These calculated values have been blurred a little, so none is exact

formula; space group; system; functional; remark; result
HfO2; Pca21; C migration by the interstitial mechanism, polar orthorhombic, charge -2; approximate DFT-r2SCAN; -; E_m along [0 0 1] 1.35 eV
alumina; C2/m; diffusion of interstitial In, θ-phase, charge state +1; approximate DFT-HSE06; -; E_m along [0 1 0] 1.33 eV
lithium tantalate; R3c; diffusion of interstitial Mn, rhombohedral, charge state +3, unpaired electrons: 4; approximate DFT-HSE06; -; E_mig within the (0 0 1) plane 1.44 eV
boron nitride; P6₃/mmc; diffusion of interstitial Cl, hexagonal, charge state +1; approximate DFT-r2SCAN; The lowest form's or the saddle's largest moves, in the smaller cell and then in HSE06, add up to over 0.8 Å, so HSE06's value is less sure; E_mig within the (0 0 1) plane 0.21 eV